{"compound": "YSc₂P₃", "space_group": "Immm, orthorhombic", "method": "ML-DFT-r2SCAN", "plasma frequency [eV]": 2.19}
{"compound": "V₃Sn₂", "space_group": "R3̄m, rhombohedral", "method": "ML-DFT-r2SCAN", "plasma frequency [eV]": 1.93}
{"compound": "Y2MgIrB2N2", "space_group": "C2/m", "method": "ML-DFT-r2SCAN", "plasma frequency [eV]": 3.44}
{"compound": "CaSc₄Ni₂", "space_group": "Cmmm, orthorhombic", "method": "ML-DFT-r2SCAN", "plasma frequency [eV]": 2.66}
{"compound": "CaIrC₂", "space_group": "Cmcm, orthorhombic", "method": "ML-DFT-r2SCAN", "plasma frequency [eV]": 3.72}
{"compound": "La₂Zn₄In₃Ga", "space_group": "P4̄m2, tetragonal", "method": "ML-DFT-r2SCAN", "plasma frequency [eV]": 4.41}
{"compound": "Ba₂RhAgZn₆", "space_group": "P2₁/c, monoclinic", "method": "ML-DFT-r2SCAN", "plasma frequency [eV]": 2.58}
{"compound": "Sr₂Y₃N₄", "space_group": "R3̄m, rhombohedral", "method": "ML-DFT-r2SCAN", "plasma frequency [eV]": 1.92}
{"compound": "Rh₂HfSi", "space_group": "I4/mmm, tetragonal", "method": "ML-DFT-r2SCAN", "plasma frequency [eV]": 3.06}
{"compound": "Sc2Mn5SiB2", "space_group": "Pbam", "method": "ML-DFT-r2SCAN", "plasma frequency [eV]": 2.29}
{"compound": "MgTi₄N₅", "space_group": "I4/m, tetragonal", "method": "ML-DFT-r2SCAN", "plasma frequency [eV]": 5.26}
{"compound": "La₂Co₃SnGe₄", "space_group": "P4̄m2, tetragonal", "method": "ML-DFT-r2SCAN", "plasma frequency [eV]": 2.62}
{"compound": "Sr₁₂Zn₅Sn", "space_group": "Immm, orthorhombic", "method": "ML-DFT-r2SCAN", "plasma frequency [eV]": 1.71}
{"compound": "U2AsP3Pt8", "space_group": "P42/mnm", "method": "ML-DFT-r2SCAN", "plasma frequency [eV]": 2.47}
{"compound": "CsZn₃F₉", "space_group": "P6/mmm, hexagonal", "method": "ML-DFT-r2SCAN", "plasma frequency [eV]": 2.31}
{"compound": "Pd₃Y₂Zn", "space_group": "P3̄m1, trigonal", "method": "ML-DFT-r2SCAN", "plasma frequency [eV]": 4.74}